Surrogate-model predictions

ML-estimated r2SCAN+rVV10 predicts that Pnma calcium stannate (100) covered by R-3 manganese titanate (01-12) has a work of separation of 1.72 J/m².